Estimates for ideal, clean interfaces

Pmmn TaNi3(010) on Pm-3m LaPd3(110); ML-r²SCAN+rVV10; separation work: 4.02 J m⁻²
TaN-ended ε-TaN-type TaN(0001)/Li(110) interface; ML-r²SCAN+rVV10 (remark: this method has passed no lab check, and failed one on pairs that react); ideal work of separation (W_sep): 2.86 J m⁻²
Hf5Ge3(0001)/BaCl2(001); ML-r²SCAN+rVV10 (remark: this method failed a lab check: work of separation); separation work: 0.99 J m⁻²
P63/mmc Ru(10-11) on I4/mmm NbGa3(101); ML-r²SCAN+rVV10; separation work: 4.52 J m⁻²
Nb3B2(100)/TiW(100) [bcc (100)]; ML-r²SCAN+rVV10; separation work: 5.25 J m⁻²
SnSe2(0001)/GaP(111)B; ML-r²SCAN+rVV10; separation work: 0.47 J m⁻²
TiSi2(001) [Fddd]/YCuS2(100); ML-r²SCAN+rVV10 (remark: this method failed a lab check: work of separation); separation work: 1.01 J m⁻²
YNi2(100)/Pt2B(0001); ML-r²SCAN+rVV10; separation work: 3.96 J m⁻²